ML-r2SCAN gives V$_{\mathrm{Ca}}^{×}$ in Ca$_{2}$Nb$_{4}$N$_{3}$ [P$\bar{6}$m2, #187] (Ca-rich regime) an E$_{f}$ of 2.10 eV.
ML-HSE06 predicts that the (0001) surface plane of CaZn$_{2}$As$_{2}$ [P$\bar{3}$m1, #164] (from the bulk band edges) has a VBM depth below vacuum of 4.66 eV.